Machine-learning estimates, not calculations

According to ML-HSE, the complex formed by a Fe dopant on a Hf site and a Ba dopant on a Hf site (Fe_Hf–Ba_Hf) in monoclinic HfO₂ has an E_b (neutral pair from neutral constituents, positive means attraction) of 1.2 eV.